Estimated by a model fitted to DFT

La replacing a Zr atom beside an I atom occupying an O site in HfZrO4 in Pc (an ordered alloy) was studied in surrogate HSE06 (remark: shallow levels aren't counted), where its transition level above valence band (0/-2) equals 4.92 eV.
Al on C's site next to Zn on C's site in diamond was studied in ML-HSE06 (remark: shallow levels aren't counted), where its position of the +1/0 level above the VBM equals 0.57 eV.